Estimates for ideal, clean interfaces

Within ML-predicted r2SCAN+rVV10, the Nb$_3$Al$_2$C(110) [P4$_1$32]/Pt$_2$Si(100) [I4/mmm] interface is found to have an ideal work of separation of 3.79 J/m². Within ML-predicted r2SCAN+rVV10, the LiOH(001) [P4/nmm]/BaO(100) [Fm$\bar{3}$m] interface is found to have an ideal work of separation of 0.66 J/m². the TiAl$_3$(001) [I4/mmm]/WB(112) [I4$_1$/amd] interface was studied in ML-predicted r2SCAN+rVV10, where its ideal work of separation equals 4.2 J/m². Within ML-predicted r2SCAN+rVV10, the ZrB$_{12}$(100) [Fm$\bar{3}$m]/AlN(11$\bar{2}$0) [P6$_3$mc] interface (remark: this method failed a lab check: work of separation) is found to have an ideal work of separation of 3.56 J/m². the HoTl(110) [Pm$\bar{3}$m]/V$_3$S(100) [I$\bar{4}$2m] interface was studied in ML-predicted r2SCAN+rVV10, where its ideal work of separation equals 2.76 J/m². the YCu$_5$(11$\bar{2}$1) [P6/mmm]/SmRh(111) [Pm$\bar{3}$m] interface was studied in ML-predicted r2SCAN+rVV10, where its ideal work of separation equals 3.19 J/m². P6/mmm NbAu2(10-11) on I41/amd Sn(110) was studied in ML-predicted r2SCAN+rVV10, where its ideal work of separation equals 2.18 J/m². Within ML-predicted r2SCAN+rVV10, the Zn(0001) [P6$_3$/mmc]/Y$_4$C$_5$(110) [Pbam] interface is found to have an ideal work of separation of 1.62 J/m².